ML estimates for possibly hypothetical materials (not first-principles results).

With ML-r²SCAN with HSE06 band edges, we obtain for an oxygen self-interstitial in GeO9RaSi3 (#188) (remark: further charges may be stable) an acceptor ionization energy (0/-) of 2.9 eV.